Surrogate-model predictions

Formula; Method; Remark; W_sep [J/m^2]
BaPd(010) on top of PdAs2(110); ML-r2SCAN+rVV10; -; 1.56
PtGe2(110) on top of Au(100); ML-r2SCAN+rVV10; -; 2.04
ScS(100) on top of Al2TiO5(010); ML-r2SCAN+rVV10; this method failed a lab check: work of separation; 1.17
NdCd(110) on top of ZnO(11-20); ML-r2SCAN+rVV10; this method failed a lab check: work of separation; 2.22
I4/mcm Zr2Si(001) on Fm-3m Co2FeGa(100); ML-r2SCAN+rVV10; -; 4.6
Rh(111) on NbSi2(11−21) (C40 structure); ML-r2SCAN+rVV10; this method has passed no lab check, and failed one on pairs that react; 5.21
Y4C5(110) on top of CoPt(001); ML-r2SCAN+rVV10; -; 3.07
LaMg3(111) on top of Cu3Sn(100); ML-r2SCAN+rVV10; -; 2.14
Pt(111) on top of YNi2(111); ML-r2SCAN+rVV10; -; 4.66
V3Sb(100) on top of Ca2Ge(001); ML-r2SCAN+rVV10; this method failed a lab check: work of separation; 1.82
MnIr(112) on top of InTaO4(110); ML-r2SCAN+rVV10; this method failed a lab check: work of separation; 2.05
RbCaF3(110) on top of CdSnAs2(110); ML-r2SCAN+rVV10; -; 0.75
Ni2B(112) covered by K(110); ML-r2SCAN+rVV10; this method has passed no lab check, and failed one on pairs that react; 1.42
SrMg(100) on top of GaAs(100); ML-r2SCAN+rVV10; this method failed a lab check: work of separation; 2.65
NbP(001) on top of CuSbS2(100); ML-r2SCAN+rVV10; this method failed a lab check: work of separation; 3.09
Immm Na2PtO2(010) on Ia-3 Pr2O3(110); ML-r2SCAN+rVV10; -; 1.28